Estimates, from a fitted model

Columns: ML-estimated room-temperature thermal conductivity [W/(m K)]; ML-estimated bulk modulus [GPa]; ML-estimated formation enthalpy [eV per atom]
Sr₃YbAl₃O₉: 3.06 118 -3.5
Tm₂BeGeN₄: 6.0 177 -1.3
Mn3Se6Ir2: 2.14 77 -0.58
TlBiO₂: 1.86 27.7 -1.0
AlCoC: 24.0 192 -0.16
Sc3InO6: 8.9 183 -3.4
Na₄AlGaTe₅: 0.72 21.7 -0.9
LiVTe₂: 1.84 39.8 -0.75
K3Y3Zr2W6O28: 2.54 117 -2.9
Pna21 Li0.77Ag0.23InSe2: 1.92 36.3 -0.8
tetragonal Tl₉TbSe₆ (I4/mcm): 0.409 28.8 -0.60
V2S6Pb: 1.73 46.3 -0.72
Al0.11Ga0.89N: 30.5 200 -0.8
La₂Rh₂Sb₂Au: 1.86 101 -0.9
orthorhombic AgPN₂ (Cmcm): 4.74 180 -0.22
ScKTe2: 1.91 31.9 -1.4
Na6InSb3: 1.10 23.4 -0.48
EuSnS₂: 1.10 47.4 -1.5
Hf₃Ni₃Si₃In: 9.1 162 -0.79
BaSr₆P₄O₁₇: 1.67 85 -3.3
CeZr₄P₁₂: 3.91 119 -1.0
YbHf2As2: 9.9 103 -1.2
HoTlAg₃SbTe₅: 0.322 37.9 -0.49
CeFe₄Ge₁₂: 2.79 110 -0.22
ScBi: 22.9 60 -0.9
CsBa₃TaO₆: 0.88 69 -3.0
CeOSbS₀.₁Se₁.₉: 0.71 65 -1.8
P42/mnm BaSm2Y2O7: 1.81 130 -3.7
Nb₀.₈₆Mo₀.₁₄: 45.1 179 -0.05
Hg0.87Zn0.13Se: 0.78 56 -0.29
MnRuS₄: 6.4 107 -0.67
CeRe₄Pb₂O₁₄: 2.41 120 -1.9